Output of a DFT surrogate for real and hypothetical materials (not calculations)

InP/Al0.125Ga0.875P0.5Sb0.5 on GaAs(001) | ML-HSE06 + SOC (remark: this method failed a lab check) | electron barrier from the first layer into the second 0.5 eV
interface of ZnO with Mg0.375Cd0.1875Zn0.4375O (substrate: GaN(0001)) | ML-HSE06 + SOC (remark: this method failed a lab check) | electron barrier from the first layer into the second 0.0 eV
1L SnO/Re(0001) interface | ML-r2SCAN+rVV10 | unrelaxed work of separation 1.6 J/m²
Ir (Fm-3m), single vanadium impurity atom | ML-r²SCAN | heat of solution from its element -2.0 eV